Estimates from a network trained on simulations (not calculations)

Y4C4Te in P-1 was studied in ML-r²SCAN, where its longitudinal sound speed equals 5.1 km/s.

Within ML-r²SCAN, Fe5Co6Y in Immm is found to have a longitudinal sound speed of 6.0 km/s.

Within ML-r²SCAN+rVV10, La4Te2PS in P2/m is found to have a longitudinal sound speed of 4.5 km/s.

B4InIr6Y in Pmmm, no. 47 was studied in ML-r²SCAN, where its longitudinal sound speed equals 5.3 km/s.

AlMg2N4Ta5W in P4/mmm, no. 123 was studied in ML-r²SCAN, where its longitudinal sound speed equals 5.7 km/s.

Within ML-r²SCAN, B2Na2RuS4Se2 in I-42d, no. 122 is found to have a longitudinal sound speed of 4.0 km/s.

Ru2WO7 in P-1 was studied in ML-r²SCAN, where its longitudinal sound speed equals 6.4 km/s.

Ba2GeIn3 in Cm, no. 8 was studied in ML-r²SCAN, where its longitudinal sound speed equals 3.2 km/s.

FLuO in R-3m, no. 166 was studied in ML-r²SCAN, where its longitudinal sound speed equals 5.3 km/s.

Au4HfInY in P-3m1, no. 164 was studied in ML-r²SCAN, where its longitudinal sound speed equals 3.4 km/s.

HfP4ScZr2 in P2/m, no. 10 was studied in ML-r²SCAN, where its longitudinal sound speed equals 6.3 km/s.

Within ML-r²SCAN, B2Mn2Sm in Fddd, no. 70 is found to have a longitudinal sound speed of 5.6 km/s.